Rough figures, taken from calculations and perturbed at random.

Density functional theory with approximate r2SCAN+rVV10 puts the interface separation energy for ZnP₂(001) [P4₃2₁2] on a SiO₂(011̄1) [P3₂21] substrate at about 0.9 J m⁻².
The approximate r2SCAN+rVV10 number for the interface separation energy of IrO₂(100) [P4₂/mnm] on an Y₃TaO₇(100) [C222₁] substrate (remark: this method failed a lab check: work of separation) is about 1.2 J m⁻².
For K₂PdCl₄(001) [P4/mmm] on a K₂PtCl₆(100) [Fm3̄m] substrate, approximate r2SCAN+rVV10 gives the interface separation energy as 0.66 J m⁻².
Going by approximate r2SCAN+rVV10, the work of interfacial separation per unit area for CuZn(110) on Pd2Si(11−21) (Fe2P structure) should be 3.1 J m⁻².
For Ta(110)/MoSi₂(001) (remark: this method failed its lab check), the work of interfacial separation per unit area expected from approximate r2SCAN+rVV10 is 4.21 J m⁻².
The entry for I-42m Cu2CdGeTe4(110) on Fm-3m SrCl2(110) records the approximate r2SCAN+rVV10 interface separation energy as 0.05 J m⁻².
For ScVO₄(110) [I4₁/amd] on a PbS(100) [Fm3̄m] substrate, approximate r2SCAN+rVV10 gives the interface separation energy as 0.25 J m⁻².
